A fitted model's guesses (not first-principles results)

crystal; symmetry; case; method; ionization potential [eV]
(100) Np₂ScK₃Te₆ surface; C2/m, #12; from the bulk band edges; ML-HSE06; 3.83
(021) ZrCO₄ surface; C2, #5; from the bulk band edges; ML-r2SCAN; 7.98
(311̄) MoBaO₄ surface; P2/c, #13; from the bulk band edges; ML-r2SCAN; 7.13
AgPa2F12; P-1; (100) surface, from the bulk band edges; ML-r2SCAN+rVV10; 9.26
Sc3B2Au5Se10; C2; (001) surface, from the bulk band edges; ML-HSE06; 6.06
(111) Zn₂SiS₂ surface; Cm, #8; from the bulk band edges; ML-r2SCAN; 5.17
(113) LuOAt surface; P4/nmm, #129; from the bulk band edges; ML-HSE06; 5.68
(011) Cu₈Ba₁₆O₂₃ surface; P1̄, #2; from the bulk band edges; ML-r2SCAN; 2.54
Mg2TaN3; C2/c; (111) surface, from the bulk band edges; ML-HSE06; 4.87
GeCl2; C2/c; (10-1) surface, from the bulk band edges; ML-r2SCAN; 6.49
SrSn(AsO4)2; C2/m; (100) surface, from the bulk band edges; ML-r2SCAN; 9.21
(111) BAlN₂ surface; Pna2₁, #33; from the bulk band edges; ML-HSE06; 6.85
MgTa2O6; P42/mnm; (100) surface, from the bulk band edges; ML-r2SCAN+U; 8.32
Gd3ScO6; Cmc21; (023) surface, from the bulk band edges; ML-HSE06; 6.12
(102̄) Ba₃O₃H₂Br₂ surface; C2/m, #12; from the bulk band edges; ML-HSE06; 5.92
(100) Pb₂SnO₆ surface; C2/c, #15; from the bulk band edges; ML-HSE06; 8.27
Sr3MnHf2O9; P-3m1; (0001) surface, from the bulk band edges; ML-r2SCAN+U; 4.97
(101̄) ordered K₂Sr₀.₅Ca₀.₅O₂ surface; P2₁/c, #14; from the bulk band edges; ML-HSE06; 3.28
(0001) BaNi₂P₂O₈ surface; R3̄, #148; from the bulk band edges; ML-HSE06; 5.77
(101) ordered Cs₀.₄Rb₀.₆Sn₂Cl₃F₂ surface; P2/m, #10; from the bulk band edges; ML-HSE06; 6.45
(001) Mn₂CoZn₂LiO₈ surface; C222₁, #20; from the bulk band edges; ML-r2SCAN+U; 6.08
(101̄4) HfSrN₂ surface; R3̄m, #166; from the bulk band edges; ML-HSE06; 3.23
(001) C₁₄H₁₆O₂Pd surface; C222₁, #20; from the bulk band edges; ML-r2SCAN+rVV10; 5.01
(001) Mo₃ThCs₂O₁₂ surface; Pnnm, #58; from the bulk band edges; ML-HSE06; 7.78
(101̄0) K₂GeTeO₆ surface; P3̄1c, #163; from the bulk band edges; ML-HSE06; 6.50
(101̄) Ag₂HfY₂Ca₂Rb₂Se₉ surface; P2₁/m, #11; from the bulk band edges; ML-r2SCAN+rVV10; 4.12
(110) Mn₃Ni₄O₁₀ surface; Cmce, #64; from the bulk band edges; ML-r2SCAN+U; 6.46
(001) Cu₉La₆As₂S₁₅O₈ surface; P1̄, #2; from the bulk band edges; ML-HSE06; 6.36
(401̄) Zr₂TiBa₃N₆ surface; C2/m, #12; from the bulk band edges; ML-r2SCAN; 2.24
(001) NiSi₂B₂O₈ surface; P1̄, #2; from the bulk band edges; ML-HSE06; 9.47
(100) RuTaAs surface; F4̄3m, #216; from the bulk band edges; ML-HSE06; 4.44
(121) ordered In₂Te₀.₇₅Se₄S₀.₂₅ surface; I4/m, #87; from the bulk band edges; ML-r2SCAN+rVV10; 6.04